Learned estimates of DFT results for materials that may not exist:

Formula, Space group, Functional, Remark, Result
"ZnAs/Cd0.375Mg0.625Te heterojunction, pseudomorphic on InP(110)", -, ML-HSE06+SOC, this method failed a lab check, conduction band step from the first layer to the second layer 0.86 eV
VPtGe4, P4/mmm, ML-r2SCAN, -, rigidity modulus 32.2 GPa
Ga3Si6AgBi2Pt4, Cm, ML-r2SCAN, -, bulk modulus B0 110 GPa
KLaCd2Te2S2, P-3m1, ML-HSE06, -, estimated band gap 2.27 eV